Estimated by a model fitted to DFT

[estimated r²SCAN+rVV10] P4/mmm TiAlN2(001) [rock salt (100)] on Fm-3m PbTe(100) (remark: this method failed a lab check: work of separation): ideal work of separation (W_sep) = 0.97 J/m²